Task: estimate the ML-HSE06 result for the (001) surface of ScTaO4 (I41/a) (from the bulk band edges).
Answer: ionization potential 8.93 eV